Calculated results with some random noise added

* polar orthorhombic HfO2, 1NN complex of a single O interstitial with one H atom in an interstitial position: approximate HSE06 charge-conserving binding energy for H_i(+1) + O_i(0) → H_i–O_i(+1) -0.42 eV